Estimated by a model fitted to DFT

tetragonal SrTiO3, substitutional Re on the Sr site with the Ga-on-Sr substitution as its nearest neighbour / estimated HSE06 (remark: shallow levels aren't counted) / transition level above valence band (+3/+2): 2.65 eV
α-Al2O3, Ga on Al's site next to Mn on Al's site / ML-HSE06 (remark: shallow levels aren't counted) / +1/0 ionization level above the VBM: 2.21 eV
zinc-blende ZnSe (space group F-43m), nearest-neighbour configuration of an extra Co atom between lattice sites and a single F atom replacing Se / ML-estimated HSE06 (remark: shallow levels aren't counted) / thermodynamic +2/0 level above the valence band: 1.68 eV
wurtzite BeO, Mo_Be substitution beside a F_O substitution / surrogate HSE06 (remark: shallow levels aren't counted) / transition level above valence band (+2/+1): 4.29 eV
alpha-quartz GeO2 (space group P3121), Mg_Ge-Be_i pair / surrogate HSE06 (remark: shallow levels aren't counted) / transition level above valence band (+2/+1): 0.84 eV
bixbyite Sc2O3, one As atom in place of a host O atom and a single Cu interstitial side by side / ML-estimated HSE06 (remark: shallow levels aren't counted) / +3/+2 level, VBM-referenced: 1.94 eV
monoclinic HfO2, Mo on Hf's site next to interstitial F / surrogate HSE06 (remark: shallow levels aren't counted) / energy of the +2/+1 transition above the valence band top: 0.51 eV
4H-SiC (space group P63mc), B substituting for Si in the first coordination shell of substitutional Na on the Si site / ML-estimated HSE06 (remark: shallow levels aren't counted) / +1/0 thermodynamic level (from VBM): 0.26 eV
wurtzite AlN, Cl in place of one N atom next to interstitial Cr / surrogate HSE06 (remark: shallow levels aren't counted) / +2/+1 thermodynamic level (from VBM): 4.1 eV
wurtzite GaN (space group P63mc), one Lu atom in place of a host Ga atom as a nearest neighbour of the Fe-on-Ga substitution / ML-estimated HSE06 (remark: shallow levels aren't counted) / 0/-1 thermodynamic level (from VBM): 2.69 eV
HfZrO4 (space group Pc), one Be atom in place of a host Zr atom as a nearest neighbour of a vacancy left by a missing Hf atom, an ordered alloy / ML-predicted HSE06 (remark: shallow levels aren't counted) / transition level above valence band (-2/-3): 2.03 eV
alpha-quartz SiO2, Na_Si-Nb_Si pair / estimated HSE06 (remark: shallow levels aren't counted) / location of ε(-1/-2) above the valence band edge: 3.32 eV